Predictions of a model fitted to DFT (not first-principles results).

[ML-r²SCAN and HSE06] SrCu(SeO3)2 (No. 15): static dielectric constant ε0 = 7.1
[ML-HSE06] GdGeO3 (No. 12): static dielectric constant ε0 = 14.5
[ML-r²SCAN] SrPr6V4GeO22 (No. 111): static dielectric constant ε0 = 14.0
[ML-r²SCANh] Tb2MgZrO6 (No. 14): static dielectric constant ε0 = 22.0
[ML-HSEsol] InAl2N3 (No. 36): static dielectric constant ε0 = 9.3
[ML-HSE06] Sr6V4TcO18 (No. 53): static dielectric constant ε0 = 20.5
[ML-r²SCAN] NaTlPF9 (No. 143): static dielectric constant ε0 = 6.12
[ML-r²SCAN0] Ba2ClF3 (C2): static dielectric constant ε0 = 8.0
[ML-r²SCAN+U, with HSE06's ε∞] CoMnVO5 (No. 2): static dielectric constant ε0 = 12.8
[ML-r²SCAN] LiVO2 (No. 194): static dielectric constant ε0 = 16.0
[ML-r²SCAN] LuSnAsO6 (No. 102): static dielectric constant ε0 = 13.5
[ML-r²SCAN+U and HSE06] BiCoO(PO4) (No. 14): static dielectric constant ε0 = 13.7
[ML-r²SCAN+U, with HSE06's ε∞] MgZnHfO4 (Imma): static dielectric constant ε0 = 15.0
[ML-r²SCAN] BaTmCuS3 (No. 63): static dielectric constant ε0 = 14.3
[ML-r²SCAN] LaOF (No. 51): static dielectric constant ε0 = 15.9
[ML-r²SCAN and r²SCAN+rVV10] BaZnMn2F8 (P-1): static dielectric constant ε0 = 10.7
[ML-r²SCAN and r²SCAN+rVV10] W3Se4S2 (No. 194): static dielectric constant ε0 = 11.3
[ML-PBE0] Ba3Si6O7(CBr2)2Br4 (No. 1): static dielectric constant ε0 = 7.1
[ML-r²SCAN] InBi2As3O12 (No. 14): static dielectric constant ε0 = 20.3
[ML-r²SCAN] Sr4Sn3O10 (I4/mmm): static dielectric constant ε0 = 27.6
[ML-r²SCAN] SnCuSeF (No. 144): static dielectric constant ε0 = 37.5
[ML-r²SCAN and HSE06] KCa(CO3)F (No. 26): static dielectric constant ε0 = 6.8
[ML-r²SCAN and r²SCAN+rVV10] Zn2SbAuSe2O10 (Pm): static dielectric constant ε0 = 8.9
[ML-r²SCAN and r²SCAN+rVV10] C7H10OS4Si (P-1): static dielectric constant ε0 = 3.93
[ML-PBEsol+U] CuAlF5 (No. 15): static dielectric constant ε0 = 6.03
[ML-r²SCAN] MoO3 (P-1): static dielectric constant ε0 = 27.6
[ML-r²SCAN and r²SCAN+rVV10] C13H4F5N (No. 2): static dielectric constant ε0 = 3.97
[ML-r²SCAN and r²SCAN+rVV10] ordered Mg0.5Zn0.5S (No. 62): static dielectric constant ε0 = 7.9
[ML-r²SCAN+U+rVV10 and HSE06] Sr4H8CdN2O6 (No. 31): static dielectric constant ε0 = 9.6
[ML-r²SCAN] KInW2O8 (P42/m): static dielectric constant ε0 = 9.3
[ML-r²SCAN and r²SCAN+rVV10] Rb2PtBr6 (Fm-3m): static dielectric constant ε0 = 6.02
[ML-r²SCAN] Ca2ZnGe2O7 (P-421m): static dielectric constant ε0 = 11.6